Approximate values from a learned model for real and hypothetical materials (not simulated directly).

Ra₂Pb₃Sn₃O₁₁ (space group P-6) was studied in ML-DFT (r2SCAN), where its estimated band-gap energy equals 2.52 eV.
Within ML-DFT (r2SCAN), Li2Cr2O7·2H2O (space group Cc) is found to have a low-frequency dielectric constant of 6.8.
spinel Y₂MgSe₄ was studied in ML-hybrid DFT (HSE06), where its electronic dielectric constant equals 5.46.
IrSi₃As₃ (space group Pmn2₁) was studied in ML-DFT (r2SCAN), where its B0 equals 121 GPa.